Estimated by a model fitted to DFT

Pt(111) on a PtSi(111) substrate was studied in ML-predicted r²SCAN+rVV10 (remark: this method has passed no lab check, and failed one on pairs that react), where its work of separation W$_{sep}$ equals 3.65 J m⁻².
Within ML-predicted r²SCAN+rVV10, the tetragonal Sr$_{3}$SiO$_{5}$(110)/orthorhombic TlF(100) interface is found to have a work of separation W$_{sep}$ of 0.65 J m⁻².
La(111) on a Li$_{3}$PO$_{4}$(010) substrate was studied in ML-predicted r²SCAN+rVV10 (remark: this method failed a lab check: a work of adhesion's change between two substrates), where its work of separation W$_{sep}$ equals 0.77 J m⁻².
NiAl(110) on SnO2(101) (rutile structure) was studied in ML-predicted r²SCAN+rVV10 (remark: this method failed a lab check: a work of adhesion's change between two substrates), where its work of separation W$_{sep}$ equals 2.46 J m⁻².